Machine-learning estimates, not calculations

Within estimated DFT (r2SCAN), diffusion of silicon-site chlorine via silicon vacancies in 3C-CSi (doubly positive) is found to have a migration barrier of 5.59 eV.